Estimated by a model fitted to DFT

a film of hexagonal Ti(10-10) on monoclinic In<sub>6</sub>S<sub>7</sub>(001) was studied in ML-estimated r²SCAN+rVV10 (remark: this method failed a lab check: work of separation), where its ideal work of separation equals 3.45 J/m².